README: all listed values are machine-learned estimates of what the stated method would give and should not be cited as calculations or measurements. Some random noise has been added.

The estimated HSE data give the trap binding energy (last interstitial only, all species neutral, positive if trapped) for the Te3V cluster in silicon with a single Cu interstitial attached as 1.5 eV.
Entry for a vacancy whose nearest neighbours include one N and two Be in Si: estimated HSE cluster binding energy (isolated neutral vacancy and dopants minus the neutral cluster) = about 5.5 eV.
The table lists the estimated r²SCAN work of separation (relaxed, with the impurity staying on whichever surface gives the lower energy) for an overlayer of Ir(001) on LiF(110) with 3.0 atoms/nm² of H at the buried interface (remark: not checked against measurements) as about 0.4 J/m^2.
Within estimated r2SCAN+rVV10, the relaxed work of adhesion for Bi(0001) on La2O3(0001) with 4.2 S atoms per square nanometre between them (remark: this method failed a lab check: a work of adhesion's change between two substrates) comes to 0.3 J/m^2.
